Estimates for ideal, clean interfaces

a TaSb2(001)/Ta5Si3(211) stack was studied in surrogate r2SCAN+rVV10, where its separation work equals 3.59 J m-2.

Within surrogate r2SCAN+rVV10, a NiGe(101)/Ti2O(0001) stack is found to have a separation work of 4.36 J m-2.

a V3Sb(111)/CuAl(001) stack was studied in surrogate r2SCAN+rVV10, where its separation work equals 3.33 J m-2.

Within surrogate r2SCAN+rVV10, a MoGe2(001)/TaTe4(100) stack is found to have a separation work of 1.51 J m-2.

Within surrogate r2SCAN+rVV10, Pm-3m Ni3Si(110) on I-42d SiO2(110) (remark: this method failed a lab check: work of separation) is found to have a separation work of 1.9 J m-2.

Within surrogate r2SCAN+rVV10, a GdNbO4(010)/Xe(111) stack is found to have a separation work of 0.17 J m-2.

I41/amd Mo2N(101) on I4/mmm Sr4As2O(001) was studied in surrogate r2SCAN+rVV10 (remark: this method failed a lab check: work of separation), where its separation work equals 1.92 J m-2.

Within surrogate r2SCAN+rVV10, Pm-3n Mo3Si(110) on Fd-3m ZnAl2S4(110) (remark: this method failed a lab check: work of separation) is found to have a separation work of 2.54 J m-2.

a Sn(110)/OsSb2(010) stack was studied in surrogate r2SCAN+rVV10 (remark: this method failed a lab check: work of separation), where its separation work equals 1.53 J m-2.

Within surrogate r2SCAN+rVV10, a cubic La(100)/ZnTe(110) stack (remark: this method failed a lab check: work of separation) is found to have a separation work of 1.74 J m-2.

Within surrogate r2SCAN+rVV10, P4/nmm ZrS(001) on Pnnm CrB4(100) is found to have a separation work of 2.78 J m-2.

Within surrogate r2SCAN+rVV10, a Cu3TaTe4(100)/Ba2ZnN2(001) stack is found to have a separation work of 1.1 J m-2.

Within surrogate r2SCAN+rVV10, a Mo5Si3(100)/TcP3(100) stack (remark: this method failed a lab check: work of separation) is found to have a separation work of 3.63 J m-2.

P-62m Pd2Si(10-10) on P63/mmc Re(0001) was studied in surrogate r2SCAN+rVV10, where its separation work equals 3.91 J m-2.

Within surrogate r2SCAN+rVV10, I4/mmm TiAl3(112) on Pnma SnSe(100) (remark: this method failed a lab check: work of separation) is found to have a separation work of 0.88 J m-2.

Cmc21 WP2(010) on Pnma SrCaGe(100) was studied in surrogate r2SCAN+rVV10 (remark: this method failed a lab check: work of separation), where its separation work equals 1.58 J m-2.

Within surrogate r2SCAN+rVV10, a Nb2O5(100)/hexagonal MoTe2(0001) stack is found to have a separation work of 0.31 J m-2.

Within surrogate r2SCAN+rVV10, P42/mnm RuIn3(001) on Pbca HfO2(001) is found to have a separation work of 0.91 J m-2.

an Ir3Ge7(100)/NaBr(110) stack was studied in surrogate r2SCAN+rVV10 (remark: this method failed a lab check: work of separation), where its separation work equals 0.51 J m-2.

Within surrogate r2SCAN+rVV10, a Pt2Si(100)/MgAl2O4(100) stack (remark: this method failed a lab check: work of separation) is found to have a separation work of 1.5 J m-2.

P63/mmc Zr3Al3C5(0001) on P4/mmm TaRu(110) was studied in surrogate r2SCAN+rVV10, where its separation work equals 3.47 J m-2.

a MgGeP2(101)/CsS(010) stack was studied in surrogate r2SCAN+rVV10, where its separation work equals 0.69 J m-2.

Within surrogate r2SCAN+rVV10, a Bi4Se3(0001)/body-centered cubic W(100) stack is found to have a separation work of 2.71 J m-2.

a LaCu2(0001)/ScGe(001) stack was studied in surrogate r2SCAN+rVV10, where its separation work equals 2.38 J m-2.